Machine-learning estimates for known or invented materials.

## film of Fe(110) on BN(110) (zinc blende type)
ML-r2SCAN+rVV10 results
remark: this method failed a lab check
adhesion work (no more than twice the surface energy of the metal): 2.43 J m⁻²

## film of TiN(001) on CrB-structured TaB(101)
ML-r2SCAN+rVV10 results
remark: this method failed a lab check
adhesion work (no more than twice the surface energy of the metal): 2.51 J m⁻²

## Cu(001) on CaWO4(001) (scheelite structure)
ML-r2SCAN+rVV10 results
remark: this method failed a lab check
adhesion work (no more than twice the surface energy of the metal): 0.64 J m⁻²

## film of Ru(0001) on rock salt-structured VC(001)
ML-r2SCAN+rVV10 results
remark: this method failed a lab check
adhesion work (no more than twice the surface energy of the metal): 3.77 J m⁻²

## film of Ga(010) on orthorhombic perovskite-structured CaTiO3(100)
ML-r2SCAN+rVV10 results
remark: this method failed a lab check
adhesion work (no more than twice the surface energy of the metal): 0.86 J m⁻²

## film of Al(111) on antifluorite-structured Li2O(110)
ML-r2SCAN+rVV10 results
remark: this method failed a lab check
adhesion work (no more than twice the surface energy of the metal): 1.09 J m⁻²

## film of Al3Sc(111) on B-type pentoxide-structured Nb2O5(111)
ML-r2SCAN+rVV10 results
remark: this method failed a lab check
adhesion work (no more than twice the surface energy of the metal): 1.45 J m⁻²

## film of Sb(0001) on ZrO2(101) (tetragonal zirconia type)
ML-r2SCAN+rVV10 results
remark: this method failed a lab check
adhesion work (no more than twice the surface energy of the metal): 0.328 J m⁻²